{"formula": "I-43m Ca4Al6O13(100) on P-3m1 CaMg2N2(0001)", "xc": "ML-r2SCAN+rVV10 with HSE06 band edges", "valence band lineup (Ca4Al6O13 measured from CaMg2N2) [eV]": -3.59}
{"formula": "P42/mnm GeO2(100) with a Pnma BaCO3(100) overlayer", "xc": "ML-r2SCAN+rVV10 with HSE06 band edges", "valence band lineup (BaCO3 measured from GeO2) [eV]": 0.75}
{"formula": "Pmn21 Cu2CdGeS4(010) on R-3m Sr2NI(0001)", "xc": "ML-r2SCAN+rVV10 with HSE06 band edges", "valence band lineup (Cu2CdGeS4 measured from Sr2NI) [eV]": 0.35}
{"formula": "R-3m RbYS2(10-14) on P42/mnm GeO2(100)", "xc": "ML-r2SCAN+rVV10 with HSE06 band edges", "valence band lineup (RbYS2 measured from GeO2) [eV]": 2.80}
{"formula": "Fm-3m CaF2(110) with a Pn-3m SiC2N4(110) overlayer, lattice match 4", "xc": "ML-r2SCAN+rVV10 with HSE06 band edges", "valence band lineup (SiC2N4 measured from CaF2) [eV]": 1.21}
{"formula": "F-43m AlAs(110) with a Fm-3m NaCl(100) overlayer", "xc": "ML-r2SCAN+rVV10 with HSE06 band edges", "valence band lineup (NaCl measured from AlAs) [eV]": -3.56}
{"formula": "Pm-3m RbAu(110) on 6H SiC(0001)B", "xc": "ML-r2SCAN+rVV10 with HSE06 band edges", "valence band lineup (RbAu measured from SiC) [eV]": 0.60}
{"formula": "Fd-3m Si(110) with a P63mc ZnO(11-20) overlayer", "xc": "ML-r2SCAN+rVV10 with HSE06 band edges", "valence band lineup (ZnO measured from Si) [eV]": -2.14}